Approximate values: calculated results with some random noise added.

Question: For Ta3Ir/a-ZrO2 (remark: a learned potential made the glass), what is the unrelaxed work of separation in approximate r²SCAN? Answer: 4.2 J m-2.
With exchange and correlation described by approximate r²SCAN+rVV10, the unrelaxed work of separation W_sep for the Sb(0001)/monolayer ZrSe2 contact is about 0.04 J m-2.
If approximate r²SCAN is used for Ta3Lu/a-HfO2 (remark: a learned potential made the glass), the resulting unrelaxed work of separation is 3.4 J m-2.
Based on approximate r²SCAN+rVV10, the unrelaxed work of separation W_sep for monolayer h-BN on Co(10-10) is estimated at about 0.40 J m-2.
Using approximate r²SCAN+rVV10, we find that the unrelaxed work of separation W_sep for the Pt3Sn(111)/monolayer PdS2 contact is about 1.5 J m-2.
The unrelaxed work of separation W_sep for monolayer WSSe (S side down) on Ir(111), according to approximate r²SCAN+rVV10, is 0.8 J m-2.
The unrelaxed work of separation W_sep for the TaSe2/monolayer BiOCl contact, according to approximate r²SCAN+rVV10, is about 0.29 J m-2.
In the case of RhW/a-SiO2 (remark: a learned potential made the glass), the unrelaxed work of separation from approximate r²SCAN is 0.7 J m-2.
Using approximate r²SCAN+rVV10, we find that the unrelaxed work of separation W_sep for the Ti(11-20)/monolayer α-In2Se3 (octahedral In down) contact (remark: the sheet didn't stay whole) is 6.47 J m-2.
